Values estimated by a neural network (not simulated directly):

At the ML-DFT (r2SCAN) level, monoclinic Sc8SbSi7O28 [No. 8] shows a hole mass of 18.4 m_0.
According to ML-r²SCAN+rVV10, amorphous 80.2SiO2–19.8P2O5 (mol%) (remark: a learned potential made the glass) has an energy of formation from the elements of -2.71 eV atom⁻¹.
At the ML-r²SCAN+rVV10 level, SrSnSe2 [Cm] shows a shear modulus G of 23.0 GPa.
According to ML-r²SCAN+rVV10, a Cd (10-10) contact to monolayer ZrSe2 has a work of adhesion W_adh for rigid separation of 0.50 J m-2.